Crystal & Space group & Method & Electronic polarisability [Å³ per formula unit] \\
\hline
monoclinic CoPb(PO$_{4}$)$_{2}$ & P2$_{1}$/m, monoclinic & ML-r²SCAN+U and HSE06 & 18.6 \\
orthorhombic K$_{2}$AgP & Cmcm, orthorhombic & ML-DFT-HSE06 & 16.6 \\
Mg4CdSe5 & I-4 & ML-DFT-HSE06 & 33.6 \\
fresnoite-type Tl$_{2}$V$_{3}$O$_{8}$ & - & ML-r²SCAN+U and HSE06 & 24.8 \\
monoclinic Ra$_{4}$Co$_{3}$O$_{10}$ & P2$_{1}$/c, monoclinic & ML-DFT-r2SCAN & 39.3 \\
orthorhombic TiSnO$_{4}$ & Cmmm, orthorhombic & ML-DFT-HSE06 & 9.1 \\
orthorhombic Sr$_{5}$As$_{4}$ & Cmce, orthorhombic & ML-r²SCAN and r²SCAN+rVV10 & 44.7 \\
Hf3WN6 & R3 & ML-DFT-HSE06 & 20.9 \\
monoclinic TiRuO$_{4}$ & Cc, monoclinic & ML-DFT-HSE06 & 11.4 \\
tetragonal Al$_{2}$SeS$_{2}$ & I4$_{1}$md, tetragonal & ML-r²SCAN and r²SCAN+rVV10 & 15.5 \\
triclinic AgV$_{3}$O$_{8}$ & P$\bar{1}$, triclinic & ML-DFT-HSE06 & 21.2 \\
orthorhombic Sr$_{2}$ZnP$_{2}$ & Cmc2$_{1}$, orthorhombic & ML-r²SCAN and r²SCAN+rVV10 & 21.1 \\